Sr₂Ce₄Zr₂SeO₁₃ (space group P1̄)
functional: ML-r²SCAN
electron density of states mass: 30 m_e

SrGeS₂ (space group C2/c)
functional: ML-r2SCAN+rVV10
predicted least direct gap slope with log volume: 2.80 eV

Y2Zr2O7 (space group P21), Y vacancy, in the growth that favours it most
functional: ML-r2SCAN with HSE06 band edges
remark: further charges may be stable
formation energy with Fermi level at valence band top (charge +2): 2.82 eV

CsCeRuH6 (space group F-43m)
functional: ML-r²SCAN
magnetisation: 0.093 T

AuZn₇Al₁₂ (space group R3̄)
functional: ML-r²SCAN
reflectance (550 nm): 85.4 %

In0.1875Al0.0625Ga0.75As/Al0.1875Ga0.8125As on GaAs(001)
functional: ML-HSE06 + spin-orbit coupling
predicted second layer's gap: 1.52 eV

AlAsSb (Sb content 18.75%)/In₀.₅₆₂₅Al₀.₂₅Ga₀.₁₈₇₅As interface grown on GaSb(001)
functional: ML-HSE06 + spin-orbit coupling
predicted second layer's gap: 0.570 eV

BaScNi₂ (space group P4/mmm)
functional: ML-r²SCAN
permittivity at 633 nm (ε1): -2.9

TiP (space group Pm-3m)
functional: ML-r²SCAN
lowest plasmon: 19.3 eV

Zr4C2AlS (space group P-6m2)
functional: ML-r²SCAN
hydrostatic bulk modulus: 149 GPa

Y₈C₃ZrCl₄ (space group R3̄m)
functional: ML-r²SCAN
Debye temperature: 375 K